Estimates for ideal, clean interfaces

Calculations on tetragonal MoO$_2$(101) grown on Ta$_5$B$_6$(010) with estimated r²SCAN+rVV10 yield a work of separation of 3 J/m².
Calculations on TiSi$_2$(001) (Fddd) grown on Li$_3$P(0001) with estimated r²SCAN+rVV10 (remark: this method failed a lab check: work of separation) yield a work of separation of 0.88 J/m².
With estimated r²SCAN+rVV10, we obtain for wolframite-structured ZnWO$_4$(010) with a Pd(001) overlayer (remark: this method failed a lab check: a work of adhesion's change between two substrates) a work of separation of 0.96 J/m².
Calculations on TaRu(101) grown on HfGe$_2$(010) with estimated r²SCAN+rVV10 yield a work of separation of 3.67 J/m².
Calculations on Ho(0001) grown on CuAu$_3$(111) with estimated r²SCAN+rVV10 yield a work of separation of 3.39 J/m².
Calculations on Cu$_3$Al(001) grown on ZrNi$_3$(10$\bar{1}$1) with estimated r²SCAN+rVV10 yield a work of separation of 4.07 J/m².
Calculations on Tl(0001) on Si3N4(10−10) (α-silicon nitride structure) with estimated r²SCAN+rVV10 (remark: this method failed its lab check) yield a work of separation of 1.08 J/m².
With estimated r²SCAN+rVV10, we obtain for rutile-structured ZnF$_2$(110) with an Al$_3$Sc(111) overlayer (remark: this method failed a lab check: a work of adhesion's change between two substrates) a work of separation of 0.97 J/m².
With estimated r²SCAN+rVV10, we obtain for Pnma Cr3C2(001) on Im-3m Nb(110) a work of separation of 5.25 J/m².
Calculations on MoN(10$\bar{1}$1) grown on CoGe$_2$(201) with estimated r²SCAN+rVV10 yield a work of separation of 3 J/m².
With estimated r²SCAN+rVV10, we obtain for tetragonal MoO$_2$(100) grown on HfS$_3$(001) (remark: this method failed a lab check: work of separation) a work of separation of 0.23 J/m².
With estimated r²SCAN+rVV10, we obtain for Pm-3m NbIr3(110) on Fm-3m Cu(111) a work of separation of 4.01 J/m².